Learned estimates of DFT results for known or invented materials (not simulated directly)

Task: estimate the ML-r2SCAN+rVV10 result for CsTiPSe5 in P-1.
Answer: mh 2.13 m0

Q: What does ML-r2SCAN+U give for CoCrO4H2 in P-3m1?
A: The mh is 5.0 m0.

Task: estimate the ML-r2SCAN result for Cs4Rb3NaTc4F24 in P-31c.
Answer: mh 48 m0

Task: estimate the ML-r2SCAN+U+rVV10 result for Rb2WBr4Cl2 in C2/m.
Answer: mh 3.6 m0

Task: estimate the ML-r2SCAN+rVV10 result for C6H12N2O8Se2 in P-1.
Answer: mh 6.2 m0

Task: estimate the ML-r2SCAN result for Sc2(SO3)3 in P63/m.
Answer: mh 10.1 m0

Q: What does ML-r2SCAN+rVV10 give for the zinc osmium chloride ZnOsCl6 in C2/m?
A: The mh is 3.14 m0.

Task: estimate the ML-r2SCAN+rVV10 result for the silver barium lead sulfide Ag2BaPb2S4 in C2/m.
Answer: mh 0.89 m0

Task: estimate the ML-r2SCAN+rVV10 result for MgAlNOF6 in P-1.
Answer: mh 17.2 m0

Task: estimate the ML-r2SCAN result for RaBaHfSnO6 in Fddd.
Answer: mh 2.18 m0

Q: What does ML-r2SCAN+U give for the copper cobalt oxide CuCo5O8 in F-43m?
A: The mh is 5.9 m0.

Q: What does ML-r2SCAN give for RbY(MoO4)2 in P21/m?
A: The mh is 5.3 m0.